Estimates, from a fitted model

Columns: ML-estimated bandgap [electronvolts]; ML-estimated Young's modulus [GPa]
Ga2K2Se5, 2.16, 29.1
Pnma CaZrO0.24S2.76, 2.24, 95
Li2ZnSi0.04Ge0.96O4, 5.10, 113
Ga0.29In0.71As, 0.57, 80
Fm-3m Cs2Ti0.49Sn0.51I6, 1.01, 13.8
LiSrTl0.75B0.25O3, 2.68, 96
Rb2Cd2PdBr8, 2.15, 19.3
SnS0.9Se1.1, 1.55, 48.9